Compound  Symmetry  Case  Functional  Remark  Result
Hf₅Co₆Zn  Immm  -  ML-DFT-r2SCAN  -  ħω_p 3.15 eV
Zn₇W  R3̄m  -  ML-DFT-r2SCAN  -  enthalpy of formation 0.10 eV atom⁻¹
(101̄)-oriented BiMgTaO₅ surface  P2₁/c  from the bulk band edges  ML-DFT-r2SCAN  -  ionization potential 6.79 eV
(112)-oriented La₄Y₂Lu₃Ga₈Pd₇ surface  Immm  -  an ML model of the study of adsorption in HSE06 (starting from r²SCAN's structures)  -  HSE06 adsorption energy of S -2.76 eV
(103)-oriented HoTi₂Zn₆Ir₂W₈ surface  P4mm  -  ML-DFT-r2SCAN  -  work function Φ 4.31 eV
Tm₄VS₅  I4/m  -  ML-DFT-r2SCAN  -  room-temperature resistivity 52 micro-ohm cm
BaMg₄Be₃HgTe₉  P1  -  ML-DFT-r2SCAN  -  ε_inf 6.53
Ni₂SnO₄  Cmmm  -  ML-G0W0 with spin-orbit coupling  -  predicted VBM–CBM gap 3.00 eV
CuVO₂(OH)₂  P4/m  -  ML-DFT-r2SCAN  -  enthalpy of formation -1.54 eV atom⁻¹
CdGeAs₂  I4̄2d  Pm at the Cd position (Pm_{Cd})  ML-DFT-HSE06  further charges may be stable; 4f levels left out  ε(+/0) − Ev 0.51 eV
interface of BaHf₀.₂₅Ti₀.₇₅O₃ with CaHfO₃, pseudomorphic on KTa₀.₇₅Sb₀.₂₅O₃(001)  -  -  an ML model of a dielectric-dependent hybrid + SOC  this method failed a lab check  VBO (first layer − the second layer) 0.46 eV
Zn₂SbI  I4̄2d  Ni interstitial (Niᵢ)  an ML model of the study of a defect (r²SCAN+rVV10, against HSE06's band edges)  further charges may be stable  ΔHf of the defect at EF = E_VBM + Eg/2 in its most favorable growth limit 1.91 eV
Cd in Cu at 500 K  -  -  ML-DFT-r2SCAN  -  Gibbs free energy of grain boundary segregation -0.51 eV
CsRb2BiBr6  C2  -  ML-r²SCAN+rVV10  -  effective mass of electrons 1.37 m0
interface of NaTa₀.₅Sb₀.₅O₃ with BaTiO₃, pseudomorphic on NdScO₃(001)  -  -  an ML model of a dielectric-dependent hybrid + SOC  this method failed a lab check  VBO (first layer − the second layer) -0.72 eV
a-Al₄₄Mg₁.₈O₂₇.₁N₂₇.₁  -  -  ML-DFT-r2SCAN  a learned potential made the glass  static relative permittivity εr 9.5